Estimates, from a fitted model

ML-estimated compressional wave velocity [km/sec]:
WBaSeO: 3.76
EuLuO3: 5.2
Ni3GeC2: 6.1
VPRh: 6.6
Au2.9Ag0.1SbO4 [I-42m]: 3.34
Ga2Ta: 4.71
Nb0.9Ti0.1FeSb: 5.7
Al5Dy3Se12: 3.98